Machine-learning estimates, not calculations

| Crystal | Case | Theory | Remark | Result |
|---|---|---|---|---|
| Si | complex formed by an interstitial Cu atom and an interstitial vanadium atom | ML-HSE06 | shallow levels aren't counted | (+1/0) donor level above the valence band 0.69 eV |
| monoclinic HfO2 | interstitial vanadium diffusion, +5 charge state | ML-predicted r2SCAN | - | migration barrier 2.19 eV |
| 4H-SiC | diffusion of C-site Cu via C vacancies, +1 charge state | estimated r2SCAN | - | migration barrier 3.9 eV |